# Predictions of a model fitted to DFT for materials that may not exist (not calculations)

We ran ML-DFT (r2SCAN) on orthorhombic RhCa2O5 (Pnma) and found that its single-crystal elastic constant C11 is 191 GPa.